These calculated values have been blurred a little, so none is exact

diamond cubic Si [Fd-3m], interstitial C next to interstitial N by approximate DFT-HSE06 (remark: at or just beyond a band edge in HSE06) -> E_c − ε(1+/0) 0.95 eV
rhombohedral perovskite LaAlO3, magnesium substituting for aluminum neighboring silicon substituting for aluminum by approximate DFT-HSE06 -> E_c − ε(2+/1+) 4.96 eV
HfSiO4 [I41/amd], Ti on Hf's site next to a vacancy of Hf by approximate DFT-HSE06 (remark: the host may rearrange around Ti_Hf–v_Hf(+2); the host may rearrange around Ti_Hf–v_Hf(+1)) -> E_c − ε(2+/1+) 6.46 eV
HfO2 [Pca21], Sr on Hf's site next to Zr on Hf's site by approximate DFT-HSE06 (remark: the host may rearrange around Sr_Hf–Zr_Hf(+1)) -> E_c − ε(1+/0) 5.28 eV